IrZr2C3 [No. 5]
functional: ML-r2SCAN meta-GGA
vibrational free energy (1000 K): -214 meV/atom

AlCr5S8 [F-43m]
functional: ML-r2SCAN meta-GGA
vibrational free energy (1000 K): -278 meV/atom

ZnCu2Ni3F12 [No. 38]
functional: ML-r2SCAN+U
vibrational free energy (1000 K): -274 meV/atom

NiGe2N4H2 [No. 58]
functional: ML-r2SCAN meta-GGA
vibrational free energy (1000 K): -74 meV/atom

Li4SnSe4 [No. 114]
functional: ML-r2SCAN+rVV10
vibrational free energy (1000 K): -370 meV/atom

Sr2Be4O7 [No. 122]
functional: ML-r2SCAN meta-GGA
vibrational free energy (1000 K): -151 meV/atom

Zr3W(VO4)6 [No. 146]
functional: ML-r2SCAN meta-GGA
vibrational free energy (1000 K): -225 meV/atom

rock-salt niobium nitride
functional: ML-r2SCAN meta-GGA
vibrational free energy (1000 K): -248 meV/atom

SrSnGe3O9 [No. 188]
functional: ML-r2SCAN meta-GGA
vibrational free energy (1000 K): -212 meV/atom

Ca2FeTaO6 [No. 11]
functional: ML-r2SCAN+U
vibrational free energy (1000 K): -223 meV/atom

Ag3NbTe2Se2 [No. 35]
functional: ML-r2SCAN+rVV10
vibrational free energy (1000 K): -490 meV/atom

Zr3V2S9 [C2/c]
functional: ML-r2SCAN+U
vibrational free energy (1000 K): -326 meV/atom

Si5Ge4Te9O9 [Imm2]
functional: ML-r2SCAN meta-GGA
vibrational free energy (1000 K): -320 meV/atom

HfTaN3 [No. 12]
functional: ML-r2SCAN meta-GGA
vibrational free energy (1000 K): -212 meV/atom

antifluorite potassium sulfide
functional: ML-r2SCAN+rVV10
vibrational free energy (1000 K): -450 meV/atom

CaAgTeF [No. 129]
functional: ML-r2SCAN meta-GGA
vibrational free energy (1000 K): -451 meV/atom